Approximate values from a learned model.

Lu2CoMg3 (P-3m1) was studied in ML-r²SCAN, where its energy of the lowest non-ferromagnetic order relative to the ferromagnetic state equals -10 meV per magnetic atom.